Estimates, from a fitted model

Columns: ML-estimated band gap [electronvolts]; ML-estimated Debye temperature [K]; ML-estimated highest phonon frequency [THz]
Bi1.79As0.21Se3: 0.58, 172, 5.95
Eu1.2Be0.8H3Cl [No. 164]: 2.11, 311, 43.9
CaZr4CdN4O4: 2.83, 488, 21.9
Zr0.8Ga0.2NCl: 2.94, 321, 21.9
Cu2.09Zn1.06Si0.9025Te0.0475O4: 2.55, 368, 28.3
CsGaZr0.04Sn1.96S6: 2.79, 211, 12.3
CsH3(GeO3)2: 5.23, 281, 69.3
GaN0.98As0.02: 3.04, 624, 20.6
Al6S7: 2.45, 412, 13.2
K0.05La2Na0.95O6Ta: 4.51, 369, 22.7
Mg3Cr2Ga4As2O20: 3.10, 425, 30.9
Ca1.79Ce2.21Bi3: 0.21, 174, 5.31
RbTb2Cu0.98Na0.02Se4: 1.58, 217, 6.07
SrLu6Si7O24 [P21/m]: 7.23, 472, 32.2
AgSbAs2Se6: 1.28, 172, 8.05
Sr(PSe2)2: 2.10, 193, 12.6